Throughout this document, values are a machine-learned model's estimates of what the named functional would produce, not calculations or measurements. Some random noise has been added.

With surrogate HSE06, the pair dissociation energy (energy needed to split the neutral pair into isolated neutral defects) for a single N interstitial directly beside the Sc interstitial in SiGe is 2.66 eV.
We report the surrogate r2SCAN work of separation (relaxed separated slabs minus the joined interface, per unit area, with the impurity on its preferred side) for Si2N2O(010) (sinoite structure) coated with Cu(001), with N at 0.61 monolayer coverage at the boundary (remark: not checked against measurements) as about 0.73 J/m².
System: P substituting for Sc with Al substituting for Sc as its nearest neighbour in Sc2O3; functional: surrogate HSE06; pair stabilization energy (energy saved by combining two neutral defects into a neutral complex): 0.4 eV.
We consider the 1NN complex of Au at an interstitial site with a single Ta atom replacing Ge in germanium, for which the surrogate HSE06 pair binding energy (neutral charge states, negative if unbound) is 2.2 eV.
The surrogate r2SCAN+rVV10 prediction for the separation energy per unit area (after relaxation, impurity kept on the side that minimizes the energy) of the Au(001)/rock salt-type MgO(001) interface with 6.3 Ti atoms per square nanometre (remark: this method failed a lab check: a work of adhesion's change between two substrates) is 1.5 J/m2.
Surrogate r2SCAN+rVV10 predicts the relaxed work of separation for Bi(0001) bonded to Ti-ended TiB2(0001) (aluminium diboride structure) with 1.3e15 Si atoms per square centimetre in between (remark: this method has passed no lab check, and failed one on pairs that react) to be 0.46 J/m².
Estimated bulk-to-interface segregation energy for one Cr atom in an interstitial position at the junction of ScGe (CrB type) and Si(001) (remark: an idealized interface) (surrogate r2SCAN): about -2.5 eV.
Here the impurity-modified work of separation for Pd(111) bonded to Y2SiO5(001) (X2 oxyorthosilicate structure) with S at a coverage of 0.80 ML in between (remark: not checked against measurements) is given by surrogate r2SCAN as 0.46 J/m2.
With exchange and correlation described by surrogate r2SCAN, the bulk-to-interface segregation energy for a single Se atom replacing Si in the interfacial region of ZrGe2/SiGe(001) (remark: an idealized interface) is about -1.5 eV.
According to surrogate HSE06, the binding energy (energy released when two neutral defects form a neutral pair) for N at an interstitial site adjacent to the Se-on-Ge substitution in germanium equals 1.82 eV.
